Machine-learning estimates for materials that may not exist:

TiNb3O6 (R-3), nitrogen dopant on an oxygen site / ML-r²SCAN with HSE06 band edges (remark: further charges may be stable) / E(0/-) - E_VBM: 0.25 eV
Pt3Sn(111)/LaOBr(001) (matlockite type) interface / ML-r²SCAN+rVV10 with HSE06 band edges / n-type Schottky barrier height: 2.14 eV